# Surrogate-model predictions for real and hypothetical materials (not calculations)

Calculations on melt-quenched amorphous P₁₉.₈Ti₈.₂Ga₂.₄O₆₉.₆ with ML-r2SCAN+rVV10 (remark: a learned potential made the glass) yield a Young's modulus of 63 GPa.

With ML-HSE06, we obtain for tetragonal Al₂BiAs (space group P-4m2, No. 115) a predicted band gap of 0.71 eV.

With ML-r2SCAN+rVV10, quasi-harmonic to first order, we obtain for hexagonal HoFe₃B₂ (space group P6/mmm, No. 191) a mean linear thermal expansion at 300 K by r2SCAN of 8.8 10⁻⁶/K.

Calculations on Mg2TeS4 (space group Fdd2) with ML-r2SCAN yield an electronic permittivity by r2SCAN of 8.3.

Calculations on orthorhombic RbNpSbO₆ (space group Imma, No. 74) with ML-HSE06 yield a predicted band gap of 3.23 eV.

Calculations on MnAs2O4 (space group I-42m) with ML-r2SCAN yield an electronic permittivity by r2SCAN of 3.46.

With ML-r2SCAN, we obtain for hexagonal CrGa (space group P6₃/mmc, No. 194) a shear modulus of 55 GPa.

Calculations on Pr2BiGa (space group P63/mmc) with ML-r2SCAN yield an energy of formation of -0.86 eV/atom.

With ML-r2SCAN, we obtain for orthorhombic Zn₉Cr₈Ga₃Si₁₂ (space group Pmm2, No. 25) a plasma frequency of 2.19 eV.

Calculations on rhombohedral La₂GeBr₂ (space group R-3m, No. 166) with ML-r2SCAN+rVV10 yield a mean electron mass of 0.42 m_e.

With ML-r2SCAN+rVV10 with HSE06 band edges, we obtain for Ga_In in cubic In₇GaAs₈ (space group F-43m, No. 216) (optimal growth conditions for forming the defect) (remark: further charges may be stable) a formation energy with Fermi level in mid gap of -0.04 eV.

With ML-HSE06+SOC, we obtain for the interface of GaSb₀.₀₆₂₅As₀.₉₃₇₅ with Al₀.₅₆₂₅In₀.₄₃₇₅As, strained to AlAs (001) (remark: this method failed a lab check) an electron barrier from the first layer into the second of 0.25 eV.

With ML-HSE06, we obtain for monoclinic Na₄WO₅ (space group P2₁/c, No. 14) a predicted band gap of 4.99 eV.

With ML-r2SCAN+rVV10, we obtain for P4/mmm TiAl(101) on R-3c LaCuO3(10-14) (remark: this method failed a lab check) a work of separation of 6.09 J/m².

Calculations on Hf2CuZn (space group P4mm) with ML-r2SCAN yield a bulk modulus of 125 GPa.

With ML-r2SCAN+rVV10, we obtain for the ThO₂(110) (fluorite structure)/Tl(0001) interface (remark: this method failed a lab check) a work of separation of 0.66 J/m².

With ML-r2SCAN+rVV10, we obtain for bilayer TaTcTe4 (remark: this method failed a lab check) a work of separation of 0.346 J/m².

Calculations on a-ZrO₂ with a largely disordered ZrTa overlayer, interfacial oxygen 2 nm⁻² with ML-r2SCAN (remark: a learned potential made the glass) yield a unrelaxed work of separation of 4.14 J/m².

With ML-r2SCAN, we obtain for triclinic C₁₄H₅AsO₅S₂W (space group P-1, No. 2) a mean linear thermal expansion at 300 K of 19.6 ppm/K.

Calculations on melt-quenched amorphous Si₁₃.₆Ge₁₁.₉In₉.₄O₆₅.₁ with ML-r2SCAN (remark: a learned potential made the glass) yield a static dielectric constant of 7.46.

With ML-HSE06+SOC, we obtain for the interface of Ge₀.₂₁₈₇₅Si₀.₇₈₁₂₅ with P₀.₅₃₁₂₅Sn₀.₄₆₈₇₅, strained to Ge (001) (remark: this method failed a lab check) an electron barrier from the first layer into the second of 0.58 eV.

With ML-r2SCAN+rVV10, we obtain for monoclinic C₁₆H₁₄Br₂N₂O₂ (space group P2₁/c, No. 14) a mean electron mass of 5.1 m_e.

With ML-r2SCAN, we obtain for trigonal Ti₄GeSbAu₂ (space group P3m1, No. 156) a predicted band gap of 0.00 eV.

With ML-r2SCAN with HSE06 band edges, we obtain for c-BN(001) with a Pt₂Sn₃ overlayer (remark: this method failed a lab check) an electron barrier of 3.27 eV.